# ML estimates

ML-DFT (r2SCAN) run on In8Te (space group I4/mmm), (112) surface finished: hydrogen adsorption energy calculated with the r²SCAN functional = 0.49 eV
ML-DFT (r2SCAN) run on Nb2OSi2 (space group C2/m), (20-1) surface finished: work function = 4.54 eV
ML-r²SCAN+rVV10 run on La₄LuOP₄(100) surface (space group C2/m) finished: work function = 2.80 eV
ML-DFT (r2SCAN) run on CdBe₄Te₅ (space group I4̄m2) finished: r2SCAN-BTE orientationally averaged lattice thermal conductivity at 300 K in the isotopically pure limit = 11.8 W/(m K)
ML-r²SCAN+rVV10 run on Al–W–O–N glass (21.6 at.% Al, 13.3 at.% W, 50.8 at.% O and 14.3 at.% N) (remark: a learned potential made the glass) finished: energy of formation = -2.37 eV per atom
an ML model of the study of a defect (r²SCAN, against HSE06's band edges) run on Cu₂SiSe₃ (space group Cc), interstitial Co (Coᵢ) (remark: further charges may be stable) finished: defect formation energy (DFE) with E_F at the center of the band gap, under defect-favoring growth conditions = 2.20 eV
ML-DFT (r2SCAN) run on LiHoMgMoN₄ (space group Pc) finished: shear modulus G = 46.0 GPa
ML-DFT (r2SCAN) run on MgIn2O4 (space group Imma), at 300 K finished: isotopically pure lattice thermal conductivity = 19.8 W/(m K)